Estimates, from a fitted model

# ML-estimated ΔH_f [eV/atom]; ML-estimated volume per atom [Å³]
Ga2Ta (Fddd, #70): -0.22, 16.72
SrF2(H2O)2: -2.07, 9.77
InO2 (Pna2_1, #33): -1.53, 12.01
PrSH: -1.72, 17.48
Al2C3: -0.01, 10.54
Mo2W0.06S3: -0.84, 16.60
Na2Ni2Bi12O21: -1.28, 15.38
K2Mn3O7 (P-1, #2): -2.00, 13.14
F6Br6: -0.58, 21.9
Co3S: -0.20, 11.75
Al1.54HfZn1.46: -0.44, 16.57
NbAl1.08In0.92: -0.26, 18.20
K2ZnI4Cl8: -0.98, 32.9
IF3: -1.33, 17.30
Ge0.86Sn0.14Se: -0.30, 24.0
beryllium arsenide (Be3As2): -0.28, 14.31
Ge2I5Rb: -0.63, 39.2
BaGa2P2O7: -2.62, 15.59
MgCd3N: -0.07, 17.46
Ir3O5: -0.70, 10.90
K3Cd3PdSe2Cl15: -1.23, 26.9
YbTlF4 (P-6, #174): -3.44, 15.70
Cd2TeBr8: -0.74, 31.8
Al0.26Ga0.74N: -0.97, 11.20
TbN2In (Pmma): -0.96, 14.26
Cs3AgMo2O8: -1.96, 20.4
Al2TiO4F2: -3.51, 10.34
RbYbF4: -3.89, 16.49
Na3CrS3N: -0.89, 20.8
osmium trioxide (OsO3) (P6_3/mcm, #193): -0.96, 12.76
KSe2 (I-42d, #122): -0.73, 31.3
Ba2Yb6SeS10: -2.25, 24.2